Approximate values from a learned model for known or invented materials.

Compound & Space group & Theory & Remark & DD-r2SCANH minimum direct gap minus fundamental gap [eV] \\
\hline
Cu4SiRhSeS5 & Ima2, No. 46 & ML-DD-r2SCANH with spin-orbit coupling & - & 0.051 \\
TbBP2 & P-1, No. 2 & ML-DD-r2SCANH with spin-orbit coupling & 4f levels left out & 0.158 \\